Estimates from a network trained on simulations for materials that may not exist:

With ML-r²SCAN+rVV10, we obtain for amorphous Al$_{28.6}$Si$_{9.5}$O$_{61.9}$ (remark: a learned potential made the glass) a gravimetric density of 2.94 g/cm3. Calculations on amorphous Ga$_{36.7}$Zn$_{4.1}$O$_{59.2}$ with ML-r²SCAN+rVV10 (remark: a learned potential made the glass) yield a gravimetric density of 5.25 g/cm3. Calculations on iron-cobalt-boron-carbon glass (46 at.% Fe, 34 at.% Co, 14 at.% B and 6 at.% C) with ML-r2SCAN (remark: a learned potential made the glass) yield a gravimetric density of 7.76 g/cm3. With ML-r²SCAN+rVV10, we obtain for amorphous Nb$_{18.7}$Zr$_{11.5}$O$_{69.8}$ (remark: a learned potential made the glass) a gravimetric density of 4.79 g/cm3.